Machine-learning estimates, not calculations

With ML-HSE06, we obtain for a single F interstitial next to Zn at a site normally held by Zr in monoclinic ZrO2 (remark: shallow levels aren't counted) a location of ε(+1/0) above the valence band edge of 0.39 eV.
With ML-predicted HSE06, we obtain for Ba at a site normally held by Ga paired with the Li_Ga substitutional defect at nearest-neighbour distance in wurtzite GaN (remark: shallow levels aren't counted) a +1/0 ionization level above the VBM of 0.71 eV.
With ML-estimated HSE06, we obtain for a complex of substitutional N on the O sublattice and a Nb_Al substitution in corundum (Al2O3) (remark: shallow levels aren't counted) a +2/+1 ionization level above the VBM of 1.05 eV.
Calculations on the 1NN complex of an extra Mn atom between lattice sites with interstitial Ni in diamond cubic Si in Fd-3m with ML-estimated HSE06 (remark: shallow levels aren't counted) yield a ε(+1/0) referenced to the valence band edge of 0.94 eV.
Calculations on substitutional Cu on the Ga site adjacent to the K_i defect in zinc-blende GaAs with estimated HSE06 (remark: shallow levels aren't counted) yield a (0/-1) level measured from the valence band maximum of 0.18 eV.
With ML-predicted HSE06, we obtain for a complex of C at a Hf site and a Mn interstitial in monoclinic HfO2 (remark: shallow levels aren't counted) a thermodynamic charge transition level (+1/0) from the valence band of 3.46 eV.
With ML-predicted HSE06, we obtain for the Au_C-Pt_C pair in 4H-SiC (remark: shallow levels aren't counted) a thermodynamic -2/-3 level above the valence band of 2.99 eV.
Calculations on F on S's site next to interstitial Ni in bulk 2H-WS2 with ML-HSE06 (remark: shallow levels aren't counted) yield a transition level above valence band (0/-1) of 1.3 eV.
Calculations on Al on Hf's site next to interstitial N in Hf0.5Zr0.5O2 in hafnia's polar orthorhombic form, with Hf and Zr in alternate (001) planes with surrogate HSE06 (remark: shallow levels aren't counted) yield a transition level above valence band (0/-1) of 2.97 eV.
Calculations on the V_C-Fe_i pair in diamond (C) with surrogate HSE06 (remark: shallow levels aren't counted) yield a ε(+1/0) above the valence band maximum of 1.6 eV.
With estimated HSE06, we obtain for W occupying one Ga site immediately neighbouring a single Zn atom replacing Ga in β-Ga2O3 (remark: shallow levels aren't counted) a transition level for +2/+1 relative to the VBM of 2.21 eV.
With ML-HSE06, we obtain for the nearest-neighbour pair of Al at a site normally held by Si and Zn occupying one Si site in α-quartz SiO2 in P3221 (remark: shallow levels aren't counted) a thermodynamic 0/-1 level above the valence band of 1.7 eV.